Surrogate-model predictions for known or invented materials (not first-principles results):

Q: What does ML-DFT (r2SCAN) give for HgSn12 (I4/mmm)?
A: The wavelength (dip in reflectance) is 584 nm.